Crystal  Space group  System  Method  Workfunction [eV]
Sn2MnS4  Cmmm  (1 1 0) surface plane  ML-r²SCAN+rVV10  4.68